| compound | space group | theory | cohesive energy per atom [eV/atom] |
|---|---|---|---|
| CoYSb | Pnma | ML-r2SCAN+rVV10 | 4.8 |
| Ga3SbSeS2 | Pnnm | ML-r2SCAN+rVV10 | 3.5 |
| PtZr₄Hf₂Y | P4/mmm | ML-DFT-r2SCAN | 5.9 |
| InCuPdPt | I-4m2 | ML-DFT-r2SCAN | 4.5 |
| RhIr₂Ni₂ | Pmm2 | ML-r2SCAN+rVV10 | 6.1 |
| C₁₂H₁₉AuP₅O₂S | P1̄ | ML-r2SCAN+rVV10 | 4.4 |
| GdCeN₂ | R3̄m | ML-DFT-r2SCAN | 6.2 |
| Ti2AgS4 | P-3m1 | ML-r2SCAN+rVV10 | 4.9 |
| U₂CrN₃ | Immm | ML-DFT-r2SCAN | 6.2 |
| TiWSiCu | F4̄3m | ML-DFT-r2SCAN | 5.4 |
| Cu4TiSe4 | R32 | ML-DFT-r2SCAN | 3.9 |
| K2MgS2 | Ibam | ML-r2SCAN+rVV10 | 3.5 |
| YPtBi3 | I4mm | ML-DFT-r2SCAN | 3.8 |
| Pt₂YAs₂ | P4/nmm | ML-DFT-r2SCAN | 5.1 |
| BaInBi | Pmm2 | ML-r2SCAN+rVV10 | 3.2 |
| Al₇Au₁₂Mg | R3̄ | ML-DFT-r2SCAN | 3.7 |
| C₁₀H₆N₂O₄S | P1̄ | ML-r2SCAN+rVV10 | 5.1 |
| UBi₂O₆ | Immm | ML-DFT-r2SCAN | 5.3 |
| BaZnOS | P63mc | ML-DFT-r2SCAN | 4.3 |
| IrInO | P1̄ | ML-DFT-r2SCAN | 5.0 |
| MnSi6Ag | P4/mmm | ML-DFT-r2SCAN | 4.0 |
| CoO4ZnGa2 | P4/mmm | ML-DFT-r2SCAN | 4.4 |
| Rh₃Ir₁₈Al₄MgBa₂ | P4̄m2 | ML-DFT-r2SCAN | 6.3 |
| Co₂MgS₄ | P3̄m1 | ML-r2SCAN+rVV10 | 4.2 |